Estimates for ideal, clean interfaces

When Fm-3m Li2Se(110) on P3221 SiO2(10-11) is calculated with estimated r2SCAN+rVV10, the ideal work of separation is 1.6 J/m^2. We ran estimated r2SCAN+rVV10 on Fm-3m Co2MnSn(110) with a Fd-3m LiZn(110) overlayer and found that its ideal work of separation is 2.9 J/m^2. We ran estimated r2SCAN+rVV10 on La(111) on a Na2O(111) substrate (remark: this method failed a lab check: a work of adhesion's change between two substrates) and found that its ideal work of separation is 0.9 J/m^2. When Pm-3m AuZn(110) with a Fm-3m NiSi2(111) overlayer is calculated with estimated r2SCAN+rVV10, the ideal work of separation is 2 J/m^2. We ran estimated r2SCAN+rVV10 on P3121 GaPO4(10-12) on P63/mmc AgCoO2(0001) and found that its ideal work of separation is 1.4 J/m^2. When P2_1/c MoO2(100) with a Fm-3m Rh2P(110) overlayer is calculated with estimated r2SCAN+rVV10, the ideal work of separation is 1.5 J/m^2. We ran estimated r2SCAN+rVV10 on Pm-3m CuAu3(100) with a Fm-3m TiN(100) overlayer and found that its ideal work of separation is 1.7 J/m^2. We ran estimated r2SCAN+rVV10 on Pm-3m FeNi3(100) with an Im-3m Na(100) overlayer and found that its ideal work of separation is 1.5 J/m^2. When P63/mmc Os(10-10) on Pm-3m HfIr3(100) is calculated with estimated r2SCAN+rVV10, the ideal work of separation is 6.4 J/m^2. When Pca2_1 CoAsS(010) with an I-42d MgGeP2(001) overlayer is calculated with estimated r2SCAN+rVV10, the ideal work of separation is 1.3 J/m^2. When P6_3mc GaN(0001)A with a R-3m NaRhO2(0001) overlayer is calculated with estimated r2SCAN+rVV10, the ideal work of separation is 1.5 J/m^2. When P63/mmc MoTe2(0001) on Fm-3m PbS(111) is calculated with estimated r2SCAN+rVV10, the ideal work of separation is 0.3 J/m^2. When Pbcn BiVO4(010) with a R-3m Ti5Al2C3(0001) overlayer is calculated with estimated r2SCAN+rVV10 (remark: this method failed a lab check: work of separation), the ideal work of separation is 3.6 J/m^2. When Pt(111) on a PtSi(210) substrate is calculated with estimated r2SCAN+rVV10 (remark: this method has passed no lab check, and failed one on pairs that react), the ideal work of separation is 3.5 J/m^2. We ran estimated r2SCAN+rVV10 on P6_3/mmc TaS2(0001) with a Cmcm YGe(111) overlayer and found that its ideal work of separation is 1.5 J/m^2. We ran estimated r2SCAN+rVV10 on Zr(0001) on a Ni2Si(210) substrate (remark: this method has passed no lab check, and failed one on pairs that react) and found that its ideal work of separation is 4.2 J/m^2.